Machine-learning estimates, not calculations

According to estimated HSE06, a nearest-neighbor pair of substitutional Ta on the Hf sublattice and Ag in place of one Hf atom in monoclinic HfO2 has a binding energy for E_F pinned at the host's own trapped hole's level of -0.23 eV.
According to ML-HSE06, W on Ga's site next to Y on Ga's site in wurtzite GaN has a binding energy of the pair in charge state 0 of 0.22 eV.
According to ML-HSE06, a nearest-neighbor pair of an extra, interstitial O atom and Sr at a Hf site in Hf0.5Zr0.5O2 in hafnia's polar orthorhombic form, with Hf and Zr in alternate (001) planes has a pair binding energy (Sr_Hf(0) + O_i(0) → Sr_Hf–O_i(0)) of 1.46 eV.
According to ML-HSE06, F on the O sublattice immediately neighbouring the Mo_Al substitutional defect in θ-Al2O3 has a binding energy of the -1 complex of 1.88 eV.
According to estimated HSE06, sulfur at a silicon site paired with a Cr_i interstitial in c-Si has a defect-pair binding energy for S_Si(+1) + Cr_i(+1) → S_Si–Cr_i(+2) of 0.43 eV.
At the ML-HSE06 level, Si on Zr's site next to interstitial Be in monoclinic ZrO2 shows a binding energy of the pair in charge state -2 of 1.32 eV.
At the ML-predicted HSE06 level, a complex of a missing selenium atom and a copper atom at an interstitial site in zinc-blende ZnSe shows a complex binding energy with E_F at the valence band's top of -0.47 eV.
According to estimated HSE06, C on O's site next to Mo on Ga's site in monoclinic Ga2O3 has a binding energy (positive if they attract) (between neutral defects) of 0.9 eV.
According to ML-predicted HSE06, Zr on the C site beside substitutional Mg on the Si sublattice in 4H-SiC has a binding energy associated with Mg_Si(-1) + Zr_C(+1) → Mg_Si–Zr_C(0) of 2.56 eV.
According to ML-HSE06, a nearest-neighbor pair of Zr on the W site and Se substituting for W in bulk 2H-WSe2 has a binding energy when E_F lies at the conduction band's bottom of -0.24 eV.
According to estimated HSE06, I on O's site next to Sn on Si's site in quartz (SiO2) (P3221) has an energy gain upon I_O(0) + Sn_Si(-1) → I_O–Sn_Si(-1) of 1.55 eV.
According to surrogate HSE06, a Cu atom at an interstitial site beside an Au atom occupying a C site in diamond (C) has a complex binding energy, Au_C(-1) + Cu_i(0) → Au_C–Cu_i(-1) of 4.15 eV.